Rough figures, taken from calculations and perturbed at random.

With approximate DFT (r2SCAN), the complex binding energy (isolated defects minus complex) for Ca(Al)^{•} + Cl(O)^{•} → (Ca(Al)-Cl(O))^{••} for a complex of a Ca substitutional on Al and a Cl substitutional on O in alpha-aluminium oxide (R-3c) is about 0.74 eV.
With the approximate DFT (r2SCAN) functional, the complex binding energy (isolated defects minus complex) for N(O)^{••} + N(O)^{••} → (N(O)-N(O))^{••••} for N on O's site next to N on O's site in hexagonal La2O3 (P-3m1) (remark: N_O–N_O(+4) may not be converged; the host may rearrange around N_O(+2); a level of N_O–N_O may be missing) works out to 3.6 eV.
The short answer is that the approximate DFT (r2SCAN) complex binding energy (isolated defects minus complex) for C(As)′ + V(As)′ → (C(As)-V(As))′′ for a complex of a C substitutional on As and an As-site vacancy in zinc-blende gallium(III) arsenide (F-43m) (remark: v_As can rearrange into a lower defect) is -0.39 eV.
For the complex binding energy (isolated defects minus complex) for Sc(Hf)′ + W(Hf)^{•} → (Sc(Hf)-W(Hf))^{×} for a complex of a Sc substitutional on Hf and a W substitutional on Hf in monoclinic hafnium dioxide, the approximate DFT (r2SCAN) value is 0.54 eV.
The predicted complex binding energy (isolated defects minus complex) for C(O)^{×} + Li(Ga)′′ → (C(O)-Li(Ga))′′ for C on O's site next to Li on Ga's site in β-Ga2O3 (C2/m) (remark: C_O–Li_Ga(-2) has rearranged away from the named sites), using approximate hybrid DFT (HSE06), is about -0.17 eV.
Applied to a complex of a La substitutional on Hf and a Zr substitutional on Hf in monoclinic hafnium dioxide, approximate hybrid DFT (HSE06) gives the complex binding energy (isolated defects minus complex) for EF at the CBM as about -0.15 eV.
The complex binding energy (isolated defects minus complex) for EF at midgap obtained with approximate hybrid DFT (HSE06) for a complex of a Be substitutional on Ga and a Ca substitutional on Ga in β-gallia is about 0.00 eV.
[approximate hybrid DFT (HSE06)] The complex binding energy (isolated defects minus complex) for EF at midgap for a complex of a Zn substitutional on Al and a Cu interstitial defect in corundum (aluminium oxide) (remark: Zn_Al–Cu_i can rearrange into a lower defect) is about 0.90 eV.
For the complex binding energy (isolated defects minus complex) for Be(Al)′ + C(As)′ → (Be(Al)-C(As))′′ for Be on Al's site next to C on As's site in zinc-blende AlAs (F-43m), the approximate hybrid DFT (HSE06) value is about -0.9 eV.
[approximate DFT (r2SCAN)] The complex binding energy (isolated defects minus complex) for H(i)^{•} + H(i)^{•} → (H(i)-H(i))^{••} for a complex of a H interstitial defect and a H interstitial defect in h-boron nitride (P6_3/mmc) (remark: H_i–H_i(+2) is lower with its parts further apart) is about -1.30 eV.
Going by approximate DFT (r2SCAN), the complex binding energy (isolated defects minus complex) for Be(Ga)′ + Te(As)^{•} → (Be(Ga)-Te(As))^{×} for Be on Ga's site next to Te on As's site in CuAu-I ordered InGaAs2 (P-4m2, an ordered alloy) should be 0.53 eV.
For a system consisting of a complex of a substitutional Ga dopant and a substitutional Sn dopant in diamond cubic silicon, the approximate hybrid DFT (HSE06) complex binding energy (isolated defects minus complex) for EF at the CBM is about -0.2 eV.
System: a complex of a N substitutional on O and a H interstitial defect in rutile germanium oxide (remark: N_O–H_i(+6) can rearrange into a lower defect; N_O–H_i(+6) may not be converged; the host may rearrange around N_O–H_i(+6); N_O(+5) can rearrange into a lower defect; N_O(+5) may not be converged; the host may rearrange around N_O(+5)); functional: approximate hybrid DFT (HSE06); complex binding energy (isolated defects minus complex) for N(O)^{•••••} + H(i)^{•} → (N(O)-H(i))^{••••••}: -1.17 eV.
What does approximate hybrid DFT (HSE06) give for the complex binding energy (isolated defects minus complex) for N(O)′ + H(i)^{•} → (N(O)-H(i))^{×} of N on O's site next to interstitial H in beta-Ga2O3 (C2/m)? about 1.57 eV.
Question: For a complex of a Ca substitutional on Ga and a Sn substitutional on Ga in wurtzite gallium(III) nitride, what is the complex binding energy (isolated defects minus complex) for EF at midgap in approximate hybrid DFT (HSE06)? Answer: about 0.61 eV.
The approximate hybrid DFT (HSE06) prediction for the complex binding energy (isolated defects minus complex) for EF at midgap of Ga on Zn's site next to a vacancy of Zn in InGaZnO4 (P2/m, an ordered alloy) is 0.9 eV.
The approximate PBE0 result for the complex binding energy (isolated defects minus complex) for N(O)′ + S(O)^{×} → (N(O)-S(O))′ of a complex of a N substitutional on O and a S substitutional on O in baddeleyite-type hafnium dioxide (remark: a level of N_O–S_O may be missing) is 0.14 eV.
